ML-r²SCAN predicts that Sc₂In in #139 has a plasma frequency of 2.86 eV.
ML-r²SCAN gives Pa₂Fe₅Si₂Pt₅ in #111 a plasma frequency of 2.49 eV.
ML-r²SCAN gives Ca₂SiIr₂CuAl₂ in #115 a plasma frequency of 4.79 eV.
ML-r²SCAN predicts that Sc₆MnNi₅ in #51 has a plasma frequency of 4.23 eV.
ML-r²SCAN gives Sc₂RuBi in #123 a plasma frequency of 4.93 eV.
ML-r2SCAN, from the Fermi surface gives SrHg₄F₁₂ in #204 a mean plasma frequency of 2.49 eV.
ML-r2SCAN, from the Fermi surface gives Nd₃Zn₉PdPb₂ in #164 a mean plasma frequency of 3.30 eV.
ML-r²SCAN gives Sc₅Ru₄Al in #123 a plasma frequency of 5.48 eV.